Crystal; Theory; Remark; Work of separation (WoS) [J/m²]
Pd(001) bonded to V-terminated V3Si(111); ML-r²SCAN+rVV10; this method failed a lab check; 4.92
Al(001) bonded to Ti2N(111); ML-r²SCAN+rVV10; this method failed a lab check; 2.44
Pt(111) on Ta2C(01−12) (anti-CdI2 structure); ML-r²SCAN+rVV10; this method failed a lab check; 4.90
Cr(110) on MgAl2O4(001) (spinel structure); ML-r²SCAN+rVV10; this method failed a lab check; 1.08
Mg(0001) bonded to CaTiO3(001); ML-r²SCAN+rVV10; this method failed a lab check; 1.11
NiAl(110) bonded to Ti2N(111); ML-r²SCAN+rVV10; this method failed a lab check; 2.71
CuZn(110) bonded to YB-terminated YB2(11−21); ML-r²SCAN+rVV10; this method failed a lab check; 2.66
Pt3Sn(111) bonded to VB(101); ML-r²SCAN+rVV10; this method failed a lab check; 3.70
Cu(001) bonded to CaF2(110); ML-r²SCAN+rVV10; this method failed a lab check; 0.53
In(101) bonded to La2O3(0001); ML-r²SCAN+rVV10; this method failed a lab check; 0.62
Co(0001) bonded to LiNbO3(11−20); ML-r²SCAN+rVV10; this method failed a lab check; 1.31
CuZn(110) bonded to W2C(111); ML-r²SCAN+rVV10; this method failed a lab check; 2.95